ML estimates for materials that may not exist (not calculations).

Task: estimate the ML-r2SCAN+rVV10 result for C<sub>40</sub>H<sub>26</sub>Br<sub>2</sub> in #5.
Answer: formation enthalpy 0.06 eV atom⁻¹

Q: What does ML-r2SCAN+rVV10 give for Be(AsO<sub>3</sub>)F in #155?
A: The formation enthalpy is -2.15 eV atom⁻¹.